Sr₂₄In₂GaPd₆ in P-4m2 / ML-r2SCAN / resistivity at 300 K 82 μΩ cm
CuSmBi₂ in P4/nmm / ML-r2SCAN / resistivity at 300 K 25.1 μΩ cm
AgZn₂ in Fm-3m / ML-r2SCAN / resistivity at 300 K 6.3 μΩ cm
LaMg₄AlAu₂ in I4/mmm / ML-PBEsol / resistivity at 300 K 26.0 μΩ cm
HoSc₃Al₂Mo₃ in P4/mmm / ML-PBEsol with spin–orbit coupling / resistivity at 300 K 58 μΩ cm
Re6Si2Ge3Ir9 in Pm-3m / ML-r2SCAN / resistivity at 300 K 48 μΩ cm
Pt₂Ni₄V in I4/mmm / ML-r2SCAN / resistivity at 300 K 14.5 μΩ cm
ScMn7Al24Rh in I4/mmm / ML-r2SCAN / resistivity at 300 K 64 μΩ cm
La3GeTe2 in Immm / ML-PBEsol with spin–orbit coupling / resistivity at 300 K 27.9 μΩ cm
MoCu₄ in I4/m / ML-r2SCAN / resistivity at 300 K 16.1 μΩ cm
HfAgGa in P-6m2 / ML-PBEsol with spin–orbit coupling / resistivity at 300 K 37.3 μΩ cm
Sn₃PtW₂O₇ in Cmcm / ML-r2SCAN / resistivity at 300 K 29.0 μΩ cm